Estimates, from a fitted model

# ML-estimated Debye temperature [kelvin]; ML-estimated average atomic volume [Å³]
ErP$_{12}$Ru$_{4}$: 559, 15.09
TbNbHf: 190, 23.7
Na4Nb8GeP4S34: 244, 23.2
Mo$_{5}$Si$_{0.9}$P$_{2.1}$ (I4/mcm): 452, 14.09
Ru$_{4}$Cu$_{3}$CeO$_{12}$: 475, 10.40
BiMg: 159, 29.1
Pd$_{3}$Al$_{2}$Sc$_{2}$: 311, 16.74
GaDy$_{3}$Te$_{2}$: 227, 27.7
KHf$_{3}$: 166, 29.6
PrIr1.2Si1.8N: 334, 15.64
Ni$_{2}$TaSi$_{2}$ (Cc): 394, 12.63
Ti3Al0.66Ga0.34: 468, 16.72
Ni$_{6}$Fe$_{6}$Na$_{3}$Se$_{14}$: 210, 19.19
GdLiSi: 352, 20.5
Nd$_{0.87}$Ho$_{0.13}$: 159, 33.5
Mg2ZrIn: 341, 21.5
IrNb$_{2}$C: 377, 13.73
YPRh: 312, 17.38
Ni$_{6}$P$_{5}$Ru$_{2}$: 406, 11.92
Re$_{2}$Tm: 253, 18.14
In$_{2}$Rb$_{3}$Br$_{9}$: 126, 34.6
NdNiSn2: 258, 22.2
Fe$_{2}$CeP$_{2}$: 406, 15.36
HfSiVPd (Pm$\bar{3}$m): 311, 15.50
VAg$_{8}$: 209, 16.93
InSb0.37As0.63: 228, 30.2
Fe$_{14}$Y$_{2}$P: 387, 13.73
Bi$_{3}$Y$_{3}$Eu$_{2}$: 186, 31.0
Mn$_{1.4}$Sn$_{0.75}$Ir$_{5}$Si$_{2}$: 272, 14.37
Fe$_{2.92}$Ge$_{0.306}$Si$_{0.714}$Te$_{2}$: 229, 18.57
Ni$_{1.002}$Sn$_{0.8766}$Ge$_{0.0974}$In$_{0.024}$: 317, 16.38
Ho7Te2In2: 209, 27.8